Ir4MgCu2Au (R-3m) | ML-r²SCAN | smallest principal Drude plasma energy ħω_p: 3.42 eV
Pd₅Sc₂Ge (Pbam) | ML-r²SCAN | smallest principal Drude plasma energy ħω_p: 2.50 eV
Al₂GeSb₂ (Fm3̄m) | ML-r2SCAN+rVV10 | smallest principal Drude plasma energy ħω_p: 3.26 eV
Ta₅P₄ (P4₂/m) | ML-r²SCAN | smallest principal Drude plasma energy ħω_p: 2.21 eV
Zn₅Ag₇Mg (Imm2) | ML-r²SCAN | smallest principal Drude plasma energy ħω_p: 6.15 eV
YMn2Hf10 (Cmcm) | ML-r²SCAN | smallest principal Drude plasma energy ħω_p: 1.54 eV
LuNiC2 (Amm2) | ML-r²SCAN | smallest principal Drude plasma energy ħω_p: 2.08 eV
Sb2Mo3W (R-3m) | ML-r²SCAN | smallest principal Drude plasma energy ħω_p: 2.78 eV
PtSr₂Si₃ (P6₃/mmc) | ML-r²SCAN | smallest principal Drude plasma energy ħω_p: 1.95 eV
Ru₂Ta₃Si₇ (Cmmm) | ML-r²SCAN | smallest principal Drude plasma energy ħω_p: 2.11 eV
CuHf₃O (Cmcm) | ML-r²SCAN | smallest principal Drude plasma energy ħω_p: 2.47 eV
SnSr (Cmcm) | ML-r²SCAN | smallest principal Drude plasma energy ħω_p: 1.76 eV